| Crystal | Symmetry | Case | Functional | Remark | Result |
|---|---|---|---|---|---|
| Ag<sub>3</sub>SbSe<sub>2</sub>S<sub>2</sub> | C2 | H<sub>i</sub> defect | an ML model of the study of a defect (r²SCAN+rVV10, against HSE06's band edges) | further charges may be stable | defect's formation energy in mid-gap, under the growth that favours it 1.04 eV |
| ZnMo2O7 | P21 | Cl on O's site, in the growth that favours it most | ML-r²SCAN with HSE06 band edges | further charges may be stable | formation energy with Fermi level in mid gap 0.77 eV |
| YLa<sub>3</sub>O<sub>6</sub> | R-3 | Cl<sub>O</sub> defect, in the growth regime where the defect forms most readily | ML-r²SCAN with HSE06 band edges | further charges may be stable | formation energy with Fermi level in mid gap -0.25 eV |
| TbSF | P4/nmm | H<sub>i</sub> defect, in the growth regime where the defect forms most readily | ML-r²SCAN with HSE06 band edges | further charges may be stable | formation energy with Fermi level in mid gap 1.37 eV |
| Sr<sub>7</sub>HfB<sub>6</sub>O<sub>18</sub> | R-3 | La<sub>Sr</sub> defect, in the growth regime where the defect forms most readily | ML-r²SCAN with HSE06 band edges | further charges may be stable | formation energy with Fermi level in mid gap -0.72 eV |
| MgGeZn2Te4 | I-42m | Ga on Zn's site, in the growth that favours it most | ML-r²SCAN+rVV10 with HSE06 band edges | further charges may be stable | formation energy with Fermi level in mid gap 0.53 eV |
| Sr2SnO4 | I4/mmm | W on O's site, in the growth that favours it most | ML-r²SCAN with HSE06 band edges | further charges may be stable | formation energy with Fermi level in mid gap 4.89 eV |
| thallium antimony sulfide (TlSbS<sub>2</sub>) | P2<sub>1</sub>/c | V<sub>S</sub> defect, in the growth regime where the defect forms most readily | ML-r²SCAN+rVV10 with HSE06 band edges | further charges may be stable | formation energy with Fermi level in mid gap 0.84 eV |
| BiHSe<sub>2</sub>O<sub>6</sub> | Cc | F<sub>O</sub> defect, in the growth regime where the defect forms most readily | ML-r²SCAN+rVV10 with HSE06 band edges | further charges may be stable | formation energy with Fermi level in mid gap 0.96 eV |
| LiNbO3 | R3c | W on Nb's site | an ML model of the study of a defect (r²SCAN, against HSE06's band edges) | further charges may be stable | defect's formation energy in mid-gap, under the growth that favours it -1.63 eV |
| Sn<sub>2</sub>Cd<sub>2</sub>Al<sub>2</sub>O<sub>9</sub> | I4/mmm | Cu<sub>Cd</sub> defect, in the growth regime where the defect forms most readily | ML-r²SCAN with HSE06 band edges | further charges may be stable | formation energy with Fermi level in mid gap 0.63 eV |
| IrBa<sub>2</sub>O<sub>5</sub> | Pnma | Sm<sub>Ba</sub> defect, in the growth regime where the defect forms most readily | ML-r²SCAN+rVV10 with HSE06 band edges | further charges may be stable | formation energy with Fermi level in mid gap 0.23 eV |
| AlAc<sub>3</sub>O<sub>6</sub> | Cmc2<sub>1</sub> | H<sub>i</sub> defect | an ML model of the study of a defect (r²SCAN, against HSE06's band edges) | further charges may be stable | defect's formation energy in mid-gap, under the growth that favours it 0.67 eV |
| BaCuScS3 | Cmcm | P on Cu's site, in the growth that favours it most | ML-r²SCAN with HSE06 band edges | further charges may be stable | formation energy with Fermi level in mid gap 1.71 eV |
| GeSe2 | I-42d | Cl on Se's site, in the growth that favours it most | ML-r²SCAN+rVV10 with HSE06 band edges | further charges may be stable | formation energy with Fermi level in mid gap 1.06 eV |
| ZnFrI<sub>3</sub> | Cmc2<sub>1</sub> | Se<sub>I</sub> defect, in the growth regime where the defect forms most readily | ML-r²SCAN+rVV10 with HSE06 band edges | further charges may be stable | formation energy with Fermi level in mid gap 0.61 eV |
| B<sub>3</sub>InO<sub>6</sub> | R-3 | Mg<sub>B</sub> defect, in the growth regime where the defect forms most readily | ML-r²SCAN with HSE06 band edges | further charges may be stable | formation energy with Fermi level in mid gap 1.90 eV |
| Al<sub>2</sub>Li<sub>2</sub>SeS<sub>3</sub> | C2 | F<sub>S</sub> defect, in the growth regime where the defect forms most readily | ML-r²SCAN with HSE06 band edges | further charges may be stable | formation energy with Fermi level in mid gap 1.19 eV |
| AgCdInS3 | Cm | Cd on Ag's site, in the growth that favours it most | ML-r²SCAN with HSE06 band edges | further charges may be stable | formation energy with Fermi level in mid gap -0.09 eV |
| Ti2TeSe6 | C2/m | Sb on Te's site, in the growth that favours it most | ML-r²SCAN+rVV10 with HSE06 band edges | further charges may be stable | formation energy with Fermi level in mid gap 0.07 eV |
| tetragonal In3AgN2Se2 | P-4m2, no. 115 | In-on-Ag antisite (InAg), Δμ at the growth limit of lowest defect ΔH_f | ML-r²SCAN+rVV10 with HSE06 band edges | further charges may be stable | formation energy with Fermi level in mid gap -0.21 eV |
| GaNiDy<sub>3</sub>S<sub>7</sub> | P6<sub>3</sub> | H<sub>i</sub> defect, in the growth regime where the defect forms most readily | ML-r²SCAN+rVV10 with HSE06 band edges | further charges may be stable | formation energy with Fermi level in mid gap 1.60 eV |
| strontium titanate (SrTiO<sub>3</sub>) | Pm-3m | V<sub>O</sub> defect, in the growth regime where the defect forms most readily | ML-r²SCAN with HSE06 band edges | further charges may be stable | formation energy with Fermi level in mid gap -2.64 eV |
| MgSiAsP | Cc | Zr<sub>Si</sub> defect, in the growth regime where the defect forms most readily | ML-r²SCAN with HSE06 band edges | further charges may be stable | formation energy with Fermi level in mid gap 2.27 eV |